Surrogate-model predictions

When TaN(10-11) [P-6m2] with a hexagonal Zr<sub>5</sub>Al<sub>3</sub>C(10-10) overlayer is calculated with ML-r²SCAN+rVV10, the ideal work of separation (W<sub>sep</sub>) is 3.5 J/m2.